# Properties predicted by machine learning for materials that may not exist (not first-principles results)

Task: estimate the ML-r2SCAN with HSE06 band edges result for Si on Ge's site in CdZnGe2P4 (I-4) (remark: further charges may be stable).
Answer: (+1/0) CTL above the VBM 0.0 eV

Q: What does ML-DFT-HSE06 give for Mo on Ta's site in Cu3TaTe4 (P-43m) (remark: further charges may be stable)?
A: The (+1/0) CTL above the VBM is 0.8 eV.

Task: estimate the ML-DD-RSH-CAM result for a F dopant on a Se site (F(Se)) in CdCu2Se3SiTe (Cm) (remark: further charges may be stable).
Answer: (+1/0) CTL above the VBM 1.7 eV

Task: estimate the ML-r2SCAN with HSE06 band edges result for a Cr dopant on a Cu site (Cr(Cu)) in BCuS2 (I-42d) (remark: further charges may be stable).
Answer: (+1/0) CTL above the VBM 1.1 eV